Estimates, from a fitted model

Columns: ML-estimated electrical resistivity ρ [μΩ cm]; ML-estimated Debye temperature [K]; ML-estimated average atomic volume [Å³ per atom]
Hf7N8 is 31.5, 430, 11.48
LaNbBiO is 502, 210, 21.5
TbAuSb is 92, 220, 23.7
Na1.8Al0.98Ge0.2Ga0.014 is 54, 290, 26.9
PIrPd is 52, 290, 13.97
Co3NNi is 75, 400, 10.33
SrGe4Sn2Au is 82, 210, 23.3